Within ML-r2SCAN and r2SCAN+rVV10, MgSc2Se4 (space group Fd-3m) is found to have an electronic part of the relative permittivity (εel) of 6.64.
Within ML-r2SCAN meta-GGA, the (2 1 0) facet of IrGe32Nb31 (space group P-43m) is found to have a γ_surf of 1.64 J/m^2.
Rb3HCl2 (space group P-3m1) was studied in ML-r2SCAN+rVV10 (remark: without LO-TO splitting), where its top zone-centre optical mode equals 564 cm^-1.
Within ML-r2SCAN+rVV10, ZrSi2(010) on top of CuInS2(101) (remark: this method failed a lab check) is found to have an interfacial work of separation of 1.94 J/m^2.
The (0 0 1) facet of PdZn3MgTb2O8 (space group P21) (from the bulk band edges) was studied in ML-HSE06 hybrid DFT (remark: 4f levels left out), where its ionization potential equals 6.36 eV.
Within ML-r2SCAN+rVV10, SnCaBaCl6 (space group P-31c) is found to have a conduction-band effective mass of 1.54 m0.
InZn7P2 (space group I4/mmm) was studied in ML-r2SCAN+rVV10, where its shear modulus equals 24.0 GPa.
the interface of KTaO3 with Y0.5La0.5LuO3, (001) orientation, at the in-plane lattice constant of NdScO3 was studied in an ML model of a dielectric-dependent hybrid with spin–orbit coupling (remark: this method failed a lab check), where its CBO (La0.5Y0.5LuO3 − KTaO3) equals 3.24 eV.
Zn3NaBTe5 (space group I-42d) was studied in ML-r2SCAN+rVV10, where its heat of formation equals -0.37 eV per atom.
Within ML-r2SCAN+rVV10 with HSE06 band edges, a missing Sb atom in GeSb2S4 (space group R-3m) (in the growth that favours it most) (remark: further charges may be stable) is found to have a formation energy (EF = Eg/2) of -0.44 eV.
Sr2GeN2 (space group Cmce) was studied in ML-r2SCAN meta-GGA, where its shear modulus equals 38.9 GPa.
Within ML-r2SCAN with HSE06 band edges, α-Ga2O3(0001) with an YC2 overlayer (remark: this method failed a lab check) is found to have an n-type SBH of 0.08 eV.
Within ML-r2SCAN meta-GGA, crystalline NiW on amorphous Al2O3 (remark: a learned potential made the glass) is found to have an unrelaxed work of separation of 2.51 J/m^2.
Ni and Sn on each other's sites in Fe2NiSn (space group Fm-3m) (charge: 0) was studied in ML-r2SCAN meta-GGA, where its formation energy of a close antisite pair equals 0.80 eV.
A missing F atom in ZrBa3F10 (space group P21/c) was studied in ML-HSE06 hybrid DFT (remark: further charges may be stable), where its ε(1-/0) − Ev equals 8.26 eV.
titanium calcium silicon oxide glass (Ti0.59Ca0.29Si0.12O1.71) was studied in ML-r2SCAN with HSE06's shift (remark: a learned potential made the glass; this method failed a lab check), where its predicted Tauc bandgap Eg equals 4.35 eV.
Within ML-r2SCAN meta-GGA, WNa2Te4O12 (space group C2/c) is found to have a heat of formation of -1.54 eV per atom.
Within ML-r2SCAN meta-GGA, a dilute Al solute in Si (space group Im-3m) is found to have a solution energy relative to the elemental solute of 0.59 eV.
Within ML-r2SCAN meta-GGA, Ir4PtNi (space group P4/mmm) is found to have a bulk modulus B of 327 GPa.
Within ML-r2SCAN+rVV10 with HSE06 band edges, Ni(111) in contact with fluorite-type CdF2(111) is found to have an n-type SBH of 0.55 eV.
Within ML-r2SCAN+rVV10, Mg2HfLi4Ge2Se10 (space group Pmn21) is found to have a heat of formation of -1.11 eV per atom.
Within ML-r2SCAN+rVV10 with HSE06 band edges, InPO4(011) with a MgBr2(0001) overlayer is found to have a VBO (MgBr2 − InPO4) of 0.85 eV.
IrAgF6 (space group Immm) was studied in ML-r2SCAN meta-GGA (remark: without LO-TO splitting), where its top zone-centre optical mode equals 642 cm^-1.
Within ML-r2SCAN+rVV10, the (1 1 1) facet of SrS (space group Fm-3m) is found to have an ionization potential of 3.93 eV.
Within ML-r2SCAN meta-GGA, HfSrTeO6 (space group P42nm) is found to have an electronic part of the relative permittivity (εel) of 3.72.
the interface of InSb0.0625As0.9375 with Ga0.625Al0.375Sb, (001) orientation, at the in-plane lattice constant of GaSb was studied in ML-HSE06 with spin–orbit coupling (remark: this method failed a lab check), where its VBO (InAs0.9375Sb0.0625 − Al0.375Ga0.625Sb) equals -0.36 eV.
The (110) surface of MoCr4Al (space group F-43m) was studied in ML-RPBE, where its O adsorption energy (RPBE) equals -1.89 eV.
Within ML-r2SCAN+rVV10 with HSE06 band edges, monolayer antimonene on a Cu(111) electrode (remark: this method failed a lab check) is found to have an n-type SBH of 0.69 eV.
The (111) surface of Lu2Bi2Hf3O12 (space group P-1) was studied in ML-r2SCAN meta-GGA, where its γ_surf equals 0.92 J/m^2.
crystalline Nb3TlC4 on top of a-HfO2 was studied in ML-r2SCAN meta-GGA (remark: a learned potential made the glass; this method failed a lab check), where its Φm,eff equals 4.31 eV.
Within ML-r2SCAN+U, the (3-1-21) surface of NiIrF6 (space group P-31c) is found to have an ionization potential of 7.65 eV.
Ta3Se2 (space group Aem2) was studied in ML-r2SCAN+rVV10, where its shear modulus equals 57 GPa.